Task: estimate the ML-r2SCAN with HSE06 band edges result for a N atom occupying a S lattice site (NS) in orthorhombic NiAs4S7 [Pmn21] (remark: further charges may be stable).
Answer: transition level ε(+1/0) measured from the VBM 0.2 eV

Q: What does ML-DD-RSH-CAM give for a Cr atom occupying a Ti lattice site (CrTi) in tetragonal Sr3Ti2O7 [I4/mmm] (remark: further charges may be stable)?
A: The transition level ε(+1/0) measured from the VBM is 1.1 eV.

Q: What does ML-DD-RSH-CAM give for an O atom occupying a N lattice site (ON) in hexagonal magnesium cyanamide (MgCN2) [P63/mmc] (remark: further charges may be stable)?
A: The transition level ε(+1/0) measured from the VBM is 4.1 eV.

Q: What does ML-r2SCAN with HSE06 band edges give for a Zr atom occupying an Y lattice site (ZrY) in triclinic BaY2Si2O7F2 [P-1] (remark: further charges may be stable)?
A: The transition level ε(+1/0) measured from the VBM is 5.1 eV.